Surrogate-model predictions for known or invented materials (not first-principles results):

Q: What does ML-r2SCAN give for orthorhombic ZnZrAs (Pmmn)?
A: The width of hyperbolic range is 0.007 eV.

Task: estimate the ML-r2SCAN result for tetragonal CuMoGe2 (P4/nmm).
Answer: width of hyperbolic range 0.000 eV

Q: What does ML-r2SCAN give for tetragonal Pd2Cr2V4Nb2SeS (P4mm)?
A: The width of hyperbolic range is 0.000 eV.

Q: What does ML-r2SCAN give for ScY2Pd2Sn2 (R-3m)?
A: The width of hyperbolic range is 0.000 eV.

Task: estimate the ML-r2SCAN result for monoclinic MgCa6Sr2 (C2/m).
Answer: width of hyperbolic range 0.000 eV

Task: estimate the ML-r2SCAN result for monoclinic SnCoMgSr2 (P2/c).
Answer: width of hyperbolic range 0.000 eV

Task: estimate the ML-r2SCAN result for hexagonal In3MgY5 (P6_3/mcm).
Answer: width of hyperbolic range 0.000 eV

Q: What does ML-r2SCAN give for monoclinic FeSi6Ni10Pt2 (P2_1)?
A: The width of hyperbolic range is 0.000 eV.

Q: What does ML-r2SCAN give for tetragonal Ga2Y4Te (I-42d)?
A: The width of hyperbolic range is 0.000 eV.

Task: estimate the ML-r2SCAN result for orthorhombic GaCoHf3 (Ama2).
Answer: width of hyperbolic range 0.000 eV

Task: estimate the ML-r2SCAN result for monoclinic Cu9Ni3Zr (C2/m).
Answer: width of hyperbolic range 0.000 eV

Task: estimate the ML-r2SCAN result for orthorhombic Ga8Fe2Co3 (Cmmm).
Answer: width of hyperbolic range 0.000 eV

Task: estimate the ML-r2SCAN result for tetragonal Ru3Nb2Sc (P4/mmm).
Answer: width of hyperbolic range 0.000 eV

Q: What does ML-r2SCAN give for tetragonal PdIr4Y5 (P4/mmm)?
A: The width of hyperbolic range is 0.000 eV.

Q: What does ML-r2SCAN give for monoclinic Sn2In2Cu3 (C2/m)?
A: The width of hyperbolic range is 0.000 eV.

Task: estimate the ML-r2SCAN result for tetragonal Rh4LaSr2Sb3 (P-4m2).
Answer: width of hyperbolic range 0.000 eV